Predictions of a model fitted to DFT for possibly hypothetical materials (not simulated directly):

| Crystal | Symmetry | Method | Valence-band spin splitting [meV] |
|---|---|---|---|
| Na2KPaS4 | P-1 | ML-r²SCAN with spin–orbit coupling | 0.00 |